Estimates for ideal, clean interfaces

PtCoO₂ (112̄0) [R3̄m]/Sn (100) [I4₁/amd] interface
functional: ML-estimated r2SCAN+rVV10
interface separation energy: 2.04 J/m²

NiB (110) [Cmcm]/CuInO₂ (112̄0) [R3̄m] interface
functional: ML-estimated r2SCAN+rVV10
remark: this method failed a lab check: work of separation
interface separation energy: 1.83 J/m²

NbSe₃ (001) [P2₁/m]/ZrS (001) [P4/nmm] interface
functional: ML-estimated r2SCAN+rVV10
interface separation energy: 0.59 J/m²

Hf₅Ge₃ (101̄0) [P6₃/mcm]/Ta₂Se₃ (101̄) [P2₁/m] interface
functional: ML-estimated r2SCAN+rVV10
interface separation energy: 2.05 J/m²